Q: What does ML-r2SCAN+rVV10 with HSE06 band edges give for the Ia-3 Dy2O3(110)/R-3c NaNO3(10-14) heterojunction (remark: 4f levels left out)?
A: The valence band offset Ev(film) − Ev(substrate) is 1.54 eV.

Task: estimate the ML-r2SCAN with hybrid band edges result for amorphous Nb0.9Zr0.1O2.45 on a GaN substrate (remark: a learned potential made the glass; this method failed a lab check).
Answer: conduction band offset (insulator relative to the semiconductor) 0.80 eV